At the ML-DFT-r2SCAN level, BaSrYSbO6 (P222) shows a v_m of 3.90 km s⁻¹. According to ML-DFT-r2SCAN, Yb₂Pd₃B₆ (Cmmm) has a v_m of 3.76 km s⁻¹. According to ML-r²SCAN+U, BaPtOF₄ (Pca2₁) has a v_m of 2.15 km s⁻¹. At the ML-DFT-r2SCAN level, Ru₅GaAl₆ (Immm) shows a v_m of 4.31 km s⁻¹. According to ML-DFT-r2SCAN, Ba₃PN (Pm-3m) has a v_m of 2.59 km s⁻¹. At the ML-DFT-r2SCAN level, Na₈La₁₂Te₁₅S₅ (P4/mmm) shows a v_m of 2.39 km s⁻¹. According to ML-DFT-r2SCAN, Ga₃PdAl₂ (P4/mmm) has a v_m of 2.18 km s⁻¹. According to ML-DFT-r2SCAN, ZrGa12 (Fm-3m) has a v_m of 2.08 km s⁻¹. At the ML-DFT-r2SCAN level, Fe₃Co₂Pd₄ (C2/m) shows a v_m of 2.83 km s⁻¹. According to ML-DFT-r2SCAN, Mg₈Sn₃Si (Pm-3m) has a v_m of 3.85 km s⁻¹. At the ML-DFT-r2SCAN level, Fe₉Si₄Y₂ (I-42m) shows a v_m of 3.51 km s⁻¹. According to ML-r²SCAN+U, YScBe₂V₄In₆O₆ (P3m1) has a v_m of 3.43 km s⁻¹. According to ML-r²SCAN+rVV10, HgBiSe (Cmcm) has a v_m of 1.27 km s⁻¹. At the ML-r²SCAN+U level, MnCr(PO4)2 (P21/m) shows a v_m of 4.31 km s⁻¹. According to ML-r²SCAN+rVV10, Si₂TeSeS (R3) has a v_m of 1.64 km s⁻¹. At the ML-r²SCAN+U level, Li₂C₂O₄·8H₂O (P-1) shows a v_m of 2.91 km s⁻¹. At the ML-DFT-r2SCAN level, Sc₂RhMg₃ (Pmm2) shows a v_m of 3.08 km s⁻¹. At the ML-DFT-r2SCAN level, BaY₁₄CrPd₄N₆ (Cmcm) shows a v_m of 3.07 km s⁻¹. According to ML-DFT-r2SCAN, SmAl6ZnSiPt (P-62m) has a v_m of 3.35 km s⁻¹. According to ML-DFT-r2SCAN, Sr₂Pd₄Fe₃Bi (P-4m2) has a v_m of 1.89 km s⁻¹. According to ML-DFT-r2SCAN, AcCe₄Al₁₃SnPt₂ (Im-3m) has a v_m of 3.34 km s⁻¹. According to ML-r²SCAN+rVV10, Cu2BeAlTe4 (I-42m) has a v_m of 2.21 km s⁻¹. According to ML-r²SCAN+rVV10, BaTl2Cd7Te10S6 (P2/c) has a v_m of 1.71 km s⁻¹. At the ML-DFT-r2SCAN level, BaPdPtGe₂ (P4/nmm) shows a v_m of 2.11 km s⁻¹.